Surrogate-model predictions

With ML-estimated HSE06, we obtain for a Ba–P defect pair (Ba_C–P_C) in 4H-carborundum (P63mc, #186) (remark: shallow levels aren't counted) a trap depth Ec − Et (2+/+) of 2.3 eV. With estimated HSE06, we obtain for a W–vacancy defect pair (W_In–v_O) in bixbyite diindium trioxide (Ia-3, #206) (remark: shallow levels aren't counted) a trap depth Ec − Et (5+/3+) of 0.85 eV.